Estimates from a network trained on simulations for materials that may not exist (not first-principles results)

Calculations on Si43Sb43S14 glass with ML-DFT-r2SCAN (remark: a learned potential made the glass) yield a low-frequency dielectric constant of 20.

With ML-DFT-r2SCAN, we obtain for amorphous Si48Ca43P9 oxide (remark: a learned potential made the glass) a low-frequency dielectric constant of 8.

Calculations on S55In24As21 glass with ML-DFT-r2SCAN (remark: a learned potential made the glass) yield a low-frequency dielectric constant of 15.

Calculations on ZnO-In2O3-Al2O3 glass (molar ratio 63:19.2:17.8) with ML-DFT-r2SCAN (remark: a learned potential made the glass) yield a low-frequency dielectric constant of 12.

Calculations on Al0.86Si0.14O1.14N0.29 glass with ML-DFT-r2SCAN (remark: a learned potential made the glass) yield a low-frequency dielectric constant of 9.

With ML-DFT-r2SCAN, we obtain for amorphous C25Si71Ba4 at 2.400 g/cm³ (remark: a learned potential made the glass) a low-frequency dielectric constant of 17.

With ML-DFT-r2SCAN, we obtain for amorphous Al38Si32Zr30 oxide (remark: a learned potential made the glass) a low-frequency dielectric constant of 10.

With ML-DFT-r2SCAN, we obtain for ZnO-In2O3-SnO2 glass (21.2 mol% In2O3 and 8.5 mol% SnO2, balance ZnO) (remark: a learned potential made the glass) a low-frequency dielectric constant of 14.

Calculations on ZrO2-HfO2-La2O3-SiO2 glass (molar ratio 43.7:41.5:9.3:5.5) with ML-DFT-r2SCAN (remark: a learned potential made the glass) yield a low-frequency dielectric constant of 21.

Calculations on Ga2O3-HfO2-MgO-In2O3 glass (molar ratio 33.3:35.5:22.7:8.5) with ML-DFT-r2SCAN (remark: a learned potential made the glass) yield a low-frequency dielectric constant of 14.

Calculations on amorphous Hf56Ti35Y9 oxide with ML-DFT-r2SCAN (remark: a learned potential made the glass) yield a low-frequency dielectric constant of 22.

With ML-DFT-r2SCAN, we obtain for amorphous Hf79Si21 oxynitride with 11% N (remark: a learned potential made the glass) a low-frequency dielectric constant of 16.

Calculations on amorphous Sb26Se34Te40 with ML-DFT-r2SCAN (remark: a learned potential made the glass) yield a low-frequency dielectric constant of 36.

Calculations on Si0.72Al0.19Zr0.09O1.61N0.2 glass with ML-DFT-r2SCAN (remark: a learned potential made the glass) yield a low-frequency dielectric constant of 5.7.

With ML-DFT-r2SCAN, we obtain for amorphous Al39Si31Hf21Zr9 oxynitride with 7% N (remark: a learned potential made the glass) a low-frequency dielectric constant of 10.

With ML-DFT-r2SCAN, we obtain for B2O3-Al2O3-SiO2 glass (molar ratio 31.2:25:43.8) (remark: a learned potential made the glass) a low-frequency dielectric constant of 4.6.

With ML-DFT-r2SCAN, we obtain for Hf0.53Zr0.22Lu0.16Si0.09O1.19N0.49 glass (remark: a learned potential made the glass) a low-frequency dielectric constant of 21.

Calculations on MgO-ZnO-GeO2 glass (molar ratio 61:20:19) with ML-DFT-r2SCAN (remark: a learned potential made the glass) yield a low-frequency dielectric constant of 10.

Calculations on Al2O3-B2O3-Ga2O3-HfO2 glass (molar ratio 51.5:35.6:10.9:2) with ML-DFT-r2SCAN (remark: a learned potential made the glass) yield a low-frequency dielectric constant of 7.0.

Calculations on ZrO2-La2O3-Ga2O3 glass (molar ratio 70.1:15.6:14.3) with ML-DFT-r2SCAN (remark: a learned potential made the glass) yield a low-frequency dielectric constant of 22.

With ML-DFT-r2SCAN, we obtain for amorphous Sb22Hf14S41Te23 (remark: a learned potential made the glass) a low-frequency dielectric constant of 26.

Calculations on amorphous Zr–Hf–Al–Si–O–N (22.2 at.% Zr, 6 at.% Hf, 4.6 at.% Al, 2.5 at.% Si, 57.6 at.% O and 7.1 at.% N) with ML-DFT-r2SCAN (remark: a learned potential made the glass) yield a low-frequency dielectric constant of 21.

Calculations on amorphous Y91B7Ni2 oxide with ML-DFT-r2SCAN (remark: a learned potential made the glass) yield a low-frequency dielectric constant of 18.

With ML-DFT-r2SCAN, we obtain for Se55S24La21 glass (remark: a learned potential made the glass) a low-frequency dielectric constant of 18.